All results below come from a machine-learned surrogate that estimates what the named method would give; none is a calculation or measurement. Some random noise has been added.

Q: What is the ML-estimated r2SCAN work of separation for the interface between Rh(001) and Ga2O3(11-20) (corundum structure) containing 2.6 atoms/nm² of C (remark: not checked against measurements)? A: 1.1 J/m².
The value we adopt for the ML-estimated r2SCAN relaxed film-substrate work of separation of Ni2Si(210) (Co2Si structure) covered first with 5.6 C atoms per square nanometre and then with Ba(110) (remark: not checked against measurements) is 1.8 J/m².
The relaxed separation work (lower of the values for leaving the impurity on the film or on the substrate) that ML-estimated r2SCAN assigns to an overlayer of CuAu(101) on Li3PO4(110) (lithiophosphate structure) with F at 6.5 atoms per nm² at the buried interface (remark: not checked against measurements) is 0.3 J/m2.
In the ML-estimated r2SCAN description of Os(0001)/Nb2O5(111) (B-type pentoxide structure) with Cl at a coverage of 0.38 ML between film and substrate (remark: not checked against measurements), the impurity-modified work of separation is 0.0 J/m2.
Modelling Ag(001) on rock salt-type TiN(110) with S at a coverage of 1.11 ML where the two meet (remark: not checked against measurements) with ML-estimated r2SCAN, one finds that the impurity-modified work of separation is 0.5 J/m2.
When a film of Au(111) on O-ended delafossite-type PtCoO2(0001) with 2.1e14 H atoms per square centimetre at the interface (remark: this method has passed no lab check, and failed one on pairs that react) is treated with ML-estimated r2SCAN+rVV10, the work of separation after relaxation is 1.0 J/m2.
This section concerns Mo(110) in contact with Si-ended CoSi(111) (FeSi structure) across an interface containing 1/3 ML of B (remark: this method has passed no lab check, and failed one on pairs that react), whose relaxed separation energy per unit area in ML-estimated r2SCAN+rVV10 is about 4.49 J/m².
Note that the ML-estimated r2SCAN+rVV10 relaxed work of separation (cost per unit area of detaching the film, with the impurity on the more favourable face) for Pd(001) in contact with TaN-ended tungsten carbide-type TaN(10-11) across an interface containing an amount of C equivalent to 1 ML (remark: this method has passed no lab check, and failed one on pairs that react) is about 3.0 J/m2.
Checked the ML-estimated r2SCAN+rVV10 impurity-modified work of separation for the NiAl(110)/olivine-type BeAl2O4(100) junction incorporating 5.2 atoms of B per square nanometre (remark: this method failed a lab check: a work of adhesion's change between two substrates) and got 1.7 J/m².
